* glassy CaO–MgO–P₂O₅ (68.1 mol% CaO, 27.2 mol% MgO, 4.7 mol% P₂O₅): ML-r²SCAN+rVV10 (remark: a learned potential made the glass) per-atom formation energy -3.05 eV/atom
* Li₂Ga₂TiGeO₈ (space group R3, no. 146), Hᵢ: an ML model of the study of a defect (r²SCAN, against HSE06's band edges) (remark: further charges may be stable) defect formation energy E_f (E_F at midgap, most favorable chemical potentials) 0.29 eV
* Ir2In2B (space group Immm): ML-r2SCAN G 64 GPa
* Ru₂B₃/ZnTe(001) interface: ML-r2SCAN interfacial energy σ 1.38 J m⁻²
* MgAmSi₂O₆ (space group C2/c, no. 15): ML-G0W0 with spin-orbit coupling estimated energy gap 2.61 eV
* Cs2PbTiO4 (space group R-3m): ML-HSE06 estimated energy gap 4.46 eV
* glassy TiO₂–In₂O₃–SnO₂–Ga₂O₃ (43.2 mol% TiO₂, 18.5 mol% In₂O₃, 33.3 mol% SnO₂, 4.9 mol% Ga₂O₃): ML-r²SCAN+rVV10 (remark: a learned potential made the glass) E-modulus 118 GPa
* RaAu₂(CrO₄)₄ (space group Cc, no. 9): ML-r2SCAN electronic part of the relative permittivity (ε_el) 3.96